Surrogate-model predictions

crystal; space group; case; method; binding energy at E_F = the conduction band's bottom [eV]
HfO2; Pca21; strontium substituting for hafnium paired with tungsten substituting for hafnium; surrogate HSE06; -1.16